{"compound": "MgHgZn2O4", "space_group": "I-42m", "method": "ML-HSE06+D3", "heat of formation [eV/atom]": -1.51}
{"compound": "ZrSc2Ti2", "space_group": "Cmmm", "method": "ML-DFT-r2SCAN", "heat of formation [eV/atom]": 0.10}